Rough figures, taken from calculations and perturbed at random.

Turning to C2 BaTi2O5(10-1) on Amm2 BaTiO3(010), the approximate r2SCAN+rVV10 with HSE06 band edges VBM of BaTi2O5 relative to BaTiO3 amounts to 0.52 eV.
Within the approximate r2SCAN+rVV10 with HSE06 band edges approximation, the VBM of SrNb2O6 relative to PbTe for P21/c SrNb2O6(010) on Fm-3m PbTe(110) takes the value -3.30 eV.
Applied to P21/m ZrSe3(001) with a Fm-3m LiI(100) overlayer, approximate r2SCAN+rVV10 with HSE06 band edges gives the VBM of LiI relative to ZrSe3 as about 0.28 eV.
When F-43m InP(110) with a Cc Cu2GeS3(010) overlayer is treated with approximate r2SCAN+rVV10 with HSE06 band edges, the VBM of Cu2GeS3 relative to InP is about 0.4 eV.
Within the approximate r2SCAN+rVV10 with HSE06 band edges approximation, the VBM of MgPdF6 relative to ZrO2 for P42/nmc ZrO2(001) with a R-3 MgPdF6(01-12) overlayer takes the value -2.0 eV.
For Fm-3m PbF2(110) with a R-3m NaYS2(10-14) overlayer, the approximate r2SCAN+rVV10 with HSE06 band edges VBM of NaYS2 relative to PbF2 is about 2.24 eV.
In the case of F-43m InP(110) with a P-421m AgYTe2(100) overlayer, the VBM of AgYTe2 relative to InP from approximate r2SCAN+rVV10 with HSE06 band edges is 0.44 eV.
In the case of F-43m AlSb(110) on R-3m KPrO2(10-14) (remark: 4f levels left out), the VBM of AlSb relative to KPrO2 from approximate r2SCAN+rVV10 with HSE06 band edges is 1.90 eV.
Next is P42/nmc Zn3P2(001) with a C2/m Al2O3(100) overlayer, where approximate r2SCAN+rVV10 with HSE06 band edges puts the VBM of Al2O3 relative to Zn3P2 at about -5.68 eV.
